Neural-network predictions for real and hypothetical materials (not simulated directly).

Sr$_3$P$_2$ (strontium phosphide) (space group Ia$\bar{3}$) by ML-r2SCAN+rVV10 → estimated band-gap deformation potential dE_g/d ln V -1.1 eV
silver indium fluoride AgInF$_4$ (space group C2/c) by ML-r2SCAN meta-GGA → estimated band-gap deformation potential dE_g/d ln V 2.4 eV
In$_2$TeSe$_2$ (space group Cc) by ML-r2SCAN+rVV10 → estimated band-gap deformation potential dE_g/d ln V -0.2 eV
ordered Ac$_3$GaTe$_{4.5}$Se$_{1.5}$ (space group Cmc2$_1$) by ML-r2SCAN+rVV10 → estimated band-gap deformation potential dE_g/d ln V 2.0 eV
CaLaF5 (space group C2/c) by ML-r2SCAN meta-GGA → estimated band-gap deformation potential dE_g/d ln V -3.7 eV
Ba$_4$OF$_6$ (space group P2$_1$2$_1$2$_1$) by ML-r2SCAN meta-GGA → estimated band-gap deformation potential dE_g/d ln V -3.0 eV
cobalt aluminum sulfide CoAl$_2$S$_4$ (space group I$\bar{4}$) by ML-r2SCAN meta-GGA → estimated band-gap deformation potential dE_g/d ln V 1.6 eV
MgSbS2Br (space group C2/m) by ML-r2SCAN meta-GGA → estimated band-gap deformation potential dE_g/d ln V 0.0 eV
calcium zirconium nickel sulfide CaZrNi$_2$S$_{12}$ (space group Pm) by ML-r2SCAN+rVV10 → estimated band-gap deformation potential dE_g/d ln V 1.9 eV
barium nickel fluoride BaNi$_2$F$_6$ (space group P$\bar{3}$1m) by ML-r2SCAN+U → estimated band-gap deformation potential dE_g/d ln V -0.4 eV
Mg4Zr3TiO12 (space group Amm2) by ML-r2SCAN meta-GGA → estimated band-gap deformation potential dE_g/d ln V -1.5 eV
C$_{20}$H$_{18}$P$_4$ (space group P$\bar{1}$) by ML-r2SCAN+rVV10 → estimated band-gap deformation potential dE_g/d ln V 1.3 eV
BaNa3Sm3Nb2F24 (space group P1) by ML-r2SCAN meta-GGA (remark: 4f levels left out) → estimated band-gap deformation potential dE_g/d ln V -0.3 eV
ordered ZnIn$_{0.5}$Ga$_{0.5}$AsS (space group Imm2) by ML-r2SCAN+rVV10 → estimated band-gap deformation potential dE_g/d ln V -4.4 eV
BiCo(PO$_4$)$_2$ (space group C2) by ML-r2SCAN+U → estimated band-gap deformation potential dE_g/d ln V -0.6 eV
calcium tantalum tungsten oxide CaTaWO$_6$ (space group P4$_2$nm) by ML-r2SCAN+U → estimated band-gap deformation potential dE_g/d ln V 1.0 eV
Lu4PdO7 (space group C2/m) by ML-r2SCAN meta-GGA → estimated band-gap deformation potential dE_g/d ln V -1.1 eV
K$_4$Na$_6$Li$_{20}$S$_9$O$_6$ (space group Imm2) by ML-r2SCAN meta-GGA → estimated band-gap deformation potential dE_g/d ln V -4.2 eV
CaO(SeO3) (space group P21/c) by ML-r2SCAN+U → estimated band-gap deformation potential dE_g/d ln V -0.8 eV
SbH$_6$C$_4$O$_4$ (space group P2$_1$/m) by ML-r2SCAN+rVV10 → estimated band-gap deformation potential dE_g/d ln V 1.8 eV
In31AsO48 (space group R3) by ML-r2SCAN meta-GGA → estimated band-gap deformation potential dE_g/d ln V -4.9 eV
Rb2NaBiCl6 (space group R-3c) by ML-r2SCAN+rVV10 → estimated band-gap deformation potential dE_g/d ln V 0.2 eV
zinc ruthenium oxide ZnRuO$_4$ (space group P2/c) by ML-r2SCAN+U → estimated band-gap deformation potential dE_g/d ln V 1.1 eV
SrCu2O3 (space group Cmmm) by ML-r2SCAN+U → estimated band-gap deformation potential dE_g/d ln V -0.3 eV
potassium manganese fluoride K$_3$MnF$_7$ (space group P4/mbm) by ML-r2SCAN+U → estimated band-gap deformation potential dE_g/d ln V -0.1 eV
ScHCl$_2$ (space group P6$_3$/mmc) by ML-r2SCAN+rVV10 → estimated band-gap deformation potential dE_g/d ln V 0.8 eV
MnInGaCoO6 (space group R3) by ML-r2SCAN+U → estimated band-gap deformation potential dE_g/d ln V -2.1 eV
RbAu(SO4)2 (space group P-1) by ML-r2SCAN meta-GGA → estimated band-gap deformation potential dE_g/d ln V 0.1 eV
BaCaSiO4 (space group Pmn21) by ML-r2SCAN meta-GGA → estimated band-gap deformation potential dE_g/d ln V -6.2 eV
Y2V3SbO10 (space group Pnma) by ML-r2SCAN+U → estimated band-gap deformation potential dE_g/d ln V 1.3 eV
thallium yttrium sulfide TlYS$_2$ (space group P$\bar{1}$) by ML-r2SCAN+rVV10 → estimated band-gap deformation potential dE_g/d ln V 4.7 eV